ML estimates for known or invented materials (not calculations)

ZrV₂Pd₈ [P6/mmm, no. 191] | ML-HSE | estimated bandgap: 0.00 eV
Sr₃V₃Ge₂Se₂S₁₁ [P2₁, no. 4] | ML-HSE | estimated bandgap: 1.94 eV
Cd3Al24O40 [Cm] | ML-HSE | estimated bandgap: 3.05 eV
SrCuVTe₃ [P2₁/m, no. 11] | ML-HSE | estimated bandgap: 0.00 eV
SrSe [P63/mmc] | ML-HSE | estimated bandgap: 3.04 eV
C₈H₁₆N₂O₂Se₂ [Pna2₁, no. 33] | ML-HSE | estimated bandgap: 4.38 eV
Ce₂HS₂F [P6̄m2, no. 187] | ML-HSE | estimated bandgap: 2.46 eV
LiEu₄B₃N₆ [Im3̄m, no. 229] | ML-HSE | estimated bandgap: 1.05 eV
Zr₃CeS₈ [Pc, no. 7] | ML-HSE | estimated bandgap: 1.42 eV
Ni₆Al₂Si [P4₂/mnm, no. 136] | ML-HSE | estimated bandgap: 0.00 eV
Pb₃MnO₄(PO₄)₂ [P1, no. 1] | an ML model of an optimally tuned hybrid with spin-orbit coupling | estimated bandgap: 2.51 eV
CaHTe [C2/m] | ML-HSE | estimated bandgap: 2.85 eV
CsBTaO₄F [P3, no. 143] | ML-HSEsol | estimated bandgap: 5.65 eV
ZnCuBe₄ [F4̄3m, no. 216] | ML-HSE | estimated bandgap: 0.00 eV
Cs2AgPBr6 [Fm-3m] | ML-HSE | estimated bandgap: 1.15 eV
Rb₄Au₂BiSb [Amm2, no. 38] | ML-HSE | estimated bandgap: 1.58 eV